Estimated by a model fitted to DFT

ML-predicted r2SCAN+rVV10 gives P4/nmm AgLaOS(001) on Pm-3m RbGeI3(100) an ideal work of separation of 0.6 J/m².
ML-predicted r2SCAN+rVV10 gives a hexagonal Co (10-10)/orthorhombic ZnO2H2 (010) junction (remark: this method failed a lab check: work of separation) an ideal work of separation of 1.5 J/m².
ML-predicted r2SCAN+rVV10 gives an orthorhombic NiB (111)/orthorhombic LiC (011) junction (remark: this method failed a lab check: work of separation) an ideal work of separation of 1 J/m².
ML-predicted r2SCAN+rVV10 predicts that a cubic VH2 (111)/orthorhombic ScGe (001) junction has an ideal work of separation of 1.8 J/m².
ML-predicted r2SCAN+rVV10 predicts that a cubic ThRh3 (100)/cubic RuAl (110) junction has an ideal work of separation of 4.6 J/m².
ML-predicted r2SCAN+rVV10 predicts that Pm-3m LaPb3(100) on Fm-3m Ir(111) has an ideal work of separation of 3.2 J/m².
ML-predicted r2SCAN+rVV10 gives Pm-3m ScRh3(100) on P63/mmc MnAs(10-10) an ideal work of separation of 3.3 J/m².
ML-predicted r2SCAN+rVV10 gives a cubic PrHg (110)/cubic Li2Se (111) junction (remark: this method failed a lab check: work of separation) an ideal work of separation of 0.7 J/m².
ML-predicted r2SCAN+rVV10 gives a cubic Ra (100)/orthorhombic HfGe2 (010) junction an ideal work of separation of 1.6 J/m².
ML-predicted r2SCAN+rVV10 gives Ba(110) on W5Si3(101) (W5Si3 structure) (remark: this method has passed no lab check, and failed one on pairs that react) an ideal work of separation of 2.1 J/m².
ML-predicted r2SCAN+rVV10 gives a cubic ZrIr3 (100)/orthorhombic PtGe (001) junction an ideal work of separation of 4.1 J/m².
ML-predicted r2SCAN+rVV10 gives a hexagonal Pt2B (0001)/hexagonal WN (10-12) junction an ideal work of separation of 4.4 J/m².
ML-predicted r2SCAN+rVV10 gives a hexagonal Hf (10-10)/tetragonal MoSi2 (001) junction an ideal work of separation of 4.3 J/m².
ML-predicted r2SCAN+rVV10 gives a rhombohedral SrUO4 (01-12)/TiO2 (110) (P42/mnm) junction an ideal work of separation of 1.3 J/m².
ML-predicted r2SCAN+rVV10 gives a tetragonal FeNi (101)/cubic DyH2 (111) junction an ideal work of separation of 2.3 J/m².
ML-predicted r2SCAN+rVV10 predicts that Mg (0001) bonded to PdCoO2 (01−12) (remark: this method has passed no lab check, and failed one on pairs that react) has an ideal work of separation of 2.4 J/m².
ML-predicted r2SCAN+rVV10 predicts that a cubic HoS (100)/orthorhombic Ru5Si3 (100) junction has an ideal work of separation of 2.4 J/m².
ML-predicted r2SCAN+rVV10 gives a tetragonal BaTe2 (101)/orthorhombic SrY2O4 (100) junction an ideal work of separation of 0.9 J/m².
ML-predicted r2SCAN+rVV10 gives P4/nmm PrOBr(001) on I-42d ZnSnP2(100) an ideal work of separation of 0.3 J/m².
ML-predicted r2SCAN+rVV10 gives a hexagonal TaSi2 (0001)/hexagonal Ca5P3O12F (0001) junction (remark: this method failed a lab check: work of separation) an ideal work of separation of 1.1 J/m².
ML-predicted r2SCAN+rVV10 predicts that an orthorhombic Y3Ge5 (010)/orthorhombic GeS (100) junction (remark: this method failed a lab check: work of separation) has an ideal work of separation of 0.7 J/m².
ML-predicted r2SCAN+rVV10 gives an orthorhombic LiC (011)/orthorhombic BaCu4S3 (021) junction an ideal work of separation of 1 J/m².
ML-predicted r2SCAN+rVV10 predicts that a hexagonal Ti2AlC (0001)/hexagonal Zr5Ge3 (10-10) junction has an ideal work of separation of 4 J/m².
ML-predicted r2SCAN+rVV10 gives a monoclinic Ni3Sn4 (20-1)/cubic Li2Te (111) junction (remark: this method failed a lab check: work of separation) an ideal work of separation of 0.6 J/m².